moskvinite-(Y) (KNa2YSi6O15), Mg replacing Y by ML-HSE06 (remark: further charges may be stable) -> (0/-) CTL above the VBM 1.17 eV
rhombohedral Ag3BiTe3 (#148), Ru replacing Bi by ML-r2SCAN+rVV10 with HSE06 band edges (remark: further charges may be stable) -> (0/-) CTL above the VBM 0.38 eV
trigonal CePaMoO6 (#163), vacancy on the O sublattice by ML-r2SCAN with HSE06 band edges (remark: further charges may be stable) -> (0/-) CTL above the VBM 1.61 eV
Mg3Ti5Be2N10 (P1), Li on Mg's site by ML-DD-RSH-CAM (remark: further charges may be stable) -> (0/-) CTL above the VBM 0.17 eV
cubic titanium cobalt antimonide (#216), Ge replacing Sb by ML-r2SCAN with HSE06 band edges (remark: further charges may be stable) -> (0/-) CTL above the VBM 0.05 eV
monoclinic MgZn2Se3 (#9), vacancy on the Se sublattice by ML-DD-RSH-CAM (remark: further charges may be stable) -> (0/-) CTL above the VBM 3.20 eV
Ag2InAlTe4 (I-4), Ni on In's site by ML-HSE06 (remark: further charges may be stable) -> (0/-) CTL above the VBM 0.11 eV
monoclinic ScVO2(SeO3)2 (#14), Pd replacing vanadium by ML-r2SCAN with HSE06 band edges (remark: further charges may be stable) -> (0/-) CTL above the VBM 2.13 eV
monoclinic Cs2Mo3O10 (#15), vacancy on the Mo sublattice by ML-HSE06 (remark: further charges may be stable) -> (0/-) CTL above the VBM 2.94 eV
Cu3NbS4 (P-43m), W on Nb's site by ML-r2SCAN with HSE06 band edges (remark: further charges may be stable) -> (0/-) CTL above the VBM 2.58 eV
tetragonal zinc gallium telluride (#82), Mg replacing Ga by ML-HSE06 (remark: further charges may be stable) -> (0/-) CTL above the VBM 0.04 eV
tetragonal Ca2HfO3F2 (#129), O antisite on the F site by ML-HSE06 (remark: further charges may be stable) -> (0/-) CTL above the VBM 0.86 eV
orthorhombic yttrium tungstate (#60), S replacing O by ML-r2SCAN with HSE06 band edges (remark: further charges may be stable) -> (0/-) CTL above the VBM 5.78 eV
titanite-type CaAlTaO5, Li replacing Ca by ML-DD-RSH-CAM (remark: further charges may be stable) -> (0/-) CTL above the VBM 2.17 eV
orthorhombic Sr2PO3N (#62), S replacing N by ML-r2SCAN with HSE06 band edges (remark: further charges may be stable) -> (0/-) CTL above the VBM 3.93 eV
monoclinic TeSe5 (#5), O replacing Se by ML-r2SCAN+rVV10 with HSE06 band edges (remark: further charges may be stable) -> (0/-) CTL above the VBM 1.01 eV
monoclinic AgZnGaSe3 (#8), Ag antisite on the Zn site by ML-r2SCAN with HSE06 band edges (remark: further charges may be stable) -> (0/-) CTL above the VBM 0.17 eV
rhombohedral ordered In1.5Al0.5O3 (#148), Mg replacing Al by ML-DD-RSH-CAM (remark: further charges may be stable) -> (0/-) CTL above the VBM 1.59 eV
rhombohedral BiScTe3 (#160), Tl replacing Bi by ML-HSE06 (remark: further charges may be stable) -> (0/-) CTL above the VBM 0.03 eV
Cu2SiTe3 (Cc), interstitial H by ML-r2SCAN+rVV10 with HSE06 band edges (remark: further charges may be stable) -> (0/-) CTL above the VBM 0.10 eV
monoclinic Ho2RhCl4F7 (#15), native Ho interstitial by ML-r2SCAN+rVV10 with HSE06 band edges (remark: further charges may be stable; 4f levels left out) -> (0/-) CTL above the VBM 1.99 eV
orthorhombic BaSn2S4 (#62), N replacing S by ML-HSE06 (remark: further charges may be stable) -> (0/-) CTL above the VBM 0.67 eV
SnNb2O6 (C2/c), Sn on Nb's site by ML-HSE06 (remark: further charges may be stable) -> (0/-) CTL above the VBM 0.39 eV
rhombohedral ordered Y3Al0.5Ga4.5O12 (#148), native Y interstitial by ML-DD-RSH-CAM (remark: further charges may be stable) -> (0/-) CTL above the VBM 6.56 eV
Na4LiF5 (Immm), interstitial F by ML-r2SCAN with HSE06 band edges (remark: further charges may be stable) -> (0/-) CTL above the VBM 2.80 eV
tetragonal magnesium silicon diphosphide (#122), Ni replacing Mg by ML-r2SCAN with HSE06 band edges (remark: further charges may be stable) -> (0/-) CTL above the VBM 1.40 eV
monoclinic Sr2NbN3 (#15), native Nb interstitial by ML-r2SCAN with HSE06 band edges (remark: further charges may be stable) -> (0/-) CTL above the VBM 2.66 eV
orthorhombic AgAsS (#62), Br replacing S by ML-r2SCAN with HSE06 band edges (remark: further charges may be stable) -> (0/-) CTL above the VBM 0.35 eV
Ba3HfF10 (Cmcm), S on F's site by ML-HSE06 (remark: further charges may be stable) -> (0/-) CTL above the VBM 4.49 eV
CuBe2CoO4 (P-3m1), Be on Cu's site by ML-HSE06 (remark: further charges may be stable) -> (0/-) CTL above the VBM 3.23 eV
orthorhombic Sr5Al2P6 (#55), vacancy on the P sublattice by ML-HSE06 (remark: further charges may be stable) -> (0/-) CTL above the VBM 0.98 eV
orthorhombic Ba3CuSb2O9 (#63), C replacing O by ML-r2SCAN with HSE06 band edges (remark: further charges may be stable) -> (0/-) CTL above the VBM 2.15 eV